Surrogate-model predictions

monoclinic HfO2, Ni on Hf's site next to Y on Hf's site by ML-HSE06 (remark: shallow levels aren't counted) → 0/-1 ionization level above the VBM 1.02 eV